Q: What does ML-r²SCAN shifted to the HSE06 gap give for Ta6Nb4Cu10O35 [Pm]?
A: The direct absorption at 589 nm is 0 per μm.

Task: estimate the ML-r²SCAN shifted to the HSE06 gap result for LiTmGeO4 [Pnma].
Answer: direct absorption at 589 nm 0 per μm

Task: estimate the ML-r²SCAN shifted to the HSE06 gap result for K5Al6Ga4Sb5O30 [C2/m].
Answer: direct absorption at 589 nm 0 per μm

Task: estimate the ML-r²SCAN shifted to the HSE06 gap result for BaSr3Ta8F48 [Amm2].
Answer: direct absorption at 589 nm 0 per μm

Q: What does ML-r²SCAN shifted to the HSE06 gap give for Bi2MoO6 [C2/c]?
A: The direct absorption at 589 nm is 0 per μm.

Task: estimate the ML-r²SCAN+U shifted to the HSE06 gap result for V3Si2O7 [C2/m].
Answer: direct absorption at 589 nm 0 per μm

Task: estimate the ML-r²SCAN shifted to the HSE06 gap + spin-orbit coupling result for K2Rb7Np3Ni3O21 [R-3m].
Answer: direct absorption at 589 nm 0 per μm

Q: What does ML-r²SCAN shifted to the HSE06 gap give for calcium sulfite [Pnma]?
A: The direct absorption at 589 nm is 0 per μm.